{"formula": "ScPtP", "sg": "Pnma, no. 62", "xc": "ML-DFT-r2SCAN", "formation energy with spin-orbit coupling [eV/atom]": -1.4}
{"formula": "LaRu2Sn2", "sg": "I4/mmm", "xc": "ML-DFT-r2SCAN", "formation energy with spin-orbit coupling [eV/atom]": -0.5}
{"formula": "Ni2Zn2Ga", "sg": "P-3m1", "xc": "ML-DFT-r2SCAN", "formation energy with spin-orbit coupling [eV/atom]": -0.2}
{"formula": "Ba8PdZn4", "sg": "I4/mmm, no. 139", "xc": "ML-DFT-r2SCAN", "formation energy with spin-orbit coupling [eV/atom]": -0.2}
{"formula": "In12Ga10GeBi", "sg": "Cmmm, no. 65", "xc": "ML-DFT-r2SCAN", "formation energy with spin-orbit coupling [eV/atom]": 0.1}
{"formula": "Zr2Al6Sn", "sg": "C2/m", "xc": "ML-DFT-r2SCAN", "formation energy with spin-orbit coupling [eV/atom]": -0.3}
{"formula": "Sc6AuO3Br2", "sg": "P-3m1, no. 164", "xc": "ML-DFT-r2SCAN", "formation energy with spin-orbit coupling [eV/atom]": -2.1}
{"formula": "Mn2CrGa2Si4Sb6", "sg": "R3m, no. 160", "xc": "ML-DFT-r2SCAN", "formation energy with spin-orbit coupling [eV/atom]": 0.0}
{"formula": "Mn3Al2Ni3Ge4Pd6", "sg": "P-42m, no. 111", "xc": "ML-DFT-r2SCAN", "formation energy with spin-orbit coupling [eV/atom]": -0.4}
{"formula": "NbNi3P3", "sg": "P2_1/m, no. 11", "xc": "ML-r2SCAN+rVV10", "formation energy with spin-orbit coupling [eV/atom]": -0.6}
{"formula": "SrCuSi", "sg": "P2_13, no. 198", "xc": "ML-DFT-r2SCAN", "formation energy with spin-orbit coupling [eV/atom]": -0.4}
{"formula": "AgSn11Ge3Bi4", "sg": "P-62m, no. 189", "xc": "ML-DFT-r2SCAN", "formation energy with spin-orbit coupling [eV/atom]": 0.1}